orthorhombic SnSrPdF6 (Aea2, no. 41) by ML-r2SCAN => unsigned hydrostatic piezo coefficient dh 3.19 pC/N
Ca4Ga6O13 (I-43m) by ML-r2SCAN => unsigned hydrostatic piezo coefficient dh 0.00 pC/N